Output of a DFT surrogate.

compound  symmetry  functional  shear modulus [GPa]
YAgZn2S4  R3m, No. 160  ML-r2SCAN+rVV10  22.1
LaAlNb2O8  P-3m1, No. 164  ML-r²SCAN  32.7
Ca5PdZn4  P4/mmm  ML-r²SCAN  22.7
NaCu3VS4  P-43m  ML-r2SCAN+D4  17.8
Hf4Ga2CN  C222, No. 21  ML-r²SCAN  106
AlTiSe3  P21/m  ML-r2SCAN+rVV10  21.7
ScNiSn  P-62c, No. 190  ML-r²SCAN  63
WAs4O12  C2/c, No. 15  ML-r2SCAN+U  35.7
K2S3 (dipotassium trisulfide)  Cmc21, No. 36  ML-PBEsol  10.4
N4Te6  P-3  ML-r2SCAN+rVV10  7.8
Li2HfZnBr6  P63/mmc, No. 194  ML-r2SCAN+D4  9.5
LaRuTi4  Pmma  ML-r²SCAN  36.2
Ba13Sn2  P-1  ML-r²SCAN  6.5
W5B4C3  C2/m, No. 12  ML-r²SCAN  238
Zr6Zn12Fe11Pd6Pt4  P-3m1, No. 164  ML-r²SCAN  44.6
YSc2Mg3  P4/mmm, No. 123  ML-r²SCAN  27.4